ML estimates for real and hypothetical materials (not calculations).

triclinic NaLiS3 (space group P-1, no. 2); ML-r²SCAN+rVV10; mean lattice thermal conductivity with one isotope of each element at 300 K by the Boltzmann equation in r2SCAN 1.4 W/(m K)